Neural-network predictions for possibly hypothetical materials (not calculations)

We ran ML-DFT-HSE06 on V on Pd's site in Nb2Pd3Se8 (space group Pbam) (remark: further charges may be stable) and found that its ε(1+/0) − E$_v$ is 0.57 eV. We ran ML-DD-RSH-CAM on an In antisite on the Fe site (InFe) in AgFe$_2$InSe$_4$ (space group I$\bar{4}$2m, tetragonal) (remark: further charges may be stable) and found that its ε(1+/0) − E$_v$ is 1.21 eV. We ran ML-DFT-HSE06 on Si-site P (PSi) in ABW-type RbAlSiO$_4$ (remark: further charges may be stable) and found that its ε(1+/0) − E$_v$ is 5.58 eV. We ran ML-DFT-HSE06 on Si on Al's site in SrLa2Al2O7 (space group I4/mmm) (remark: further charges may be stable) and found that its ε(1+/0) − E$_v$ is 4.33 eV. We ran ML-DFT-HSE06 on the Nb vacancy (VNb) in La$_3$Nb$_5$Bi$_2$O$_{20}$ (space group P2$_1$/c, monoclinic) (remark: further charges may be stable) and found that its ε(1+/0) − E$_v$ is 0.84 eV. We ran ML-r2SCAN with HSE06 band edges on Sr-site La (LaSr) in strontium gallium tantalate (space group I4/m, tetragonal) (remark: further charges may be stable) and found that its ε(1+/0) − E$_v$ is 5.01 eV. We ran ML-DFT-HSE06 on Be-site Al (AlBe) in Cd$_3$BeS$_4$ (space group P$\bar{4}$3m, cubic) (remark: further charges may be stable) and found that its ε(1+/0) − E$_v$ is 2.76 eV. We ran ML-DD-RSH-CAM on Te-site F (FTe) in IrSbTe (space group P2$_1$3, cubic) (remark: further charges may be stable) and found that its ε(1+/0) − E$_v$ is 0.98 eV.